{"compound": "Ti6SiCu4Cd2(001) slab", "space_group": "No. 139", "method": "ML-r2SCAN", "surface energy per unit area [J m⁻²]": 0.9}
{"compound": "BaMgTi3Bi2O11", "space_group": "No. 1", "method": "ML-r2SCAN", "estimated E_gap [eV]": 2.9}
{"compound": "NdYO3(111) slab", "space_group": "No. 73", "system": "from the bulk band edges", "method": "ML-HSE06", "remark": "4f levels left out", "E_vac − E_VBM [eV]": 6.5}
{"compound": "non-crystalline 34.7Al2O3-26.6Ta2O5-38.7SiO2 (mol%)", "method": "ML-r2SCAN", "remark": "a learned potential made the glass", "formation energy per atom (ΔE_f) [eV atom⁻¹]": -3.0}